formula & method & valence offset (film less substrate) [eV] \\
\hline
cubic BeTe (110)/hexagonal BaAgP (0001) junction & ML-r2SCAN+rVV10 with HSE06 band edges & -2.1 \\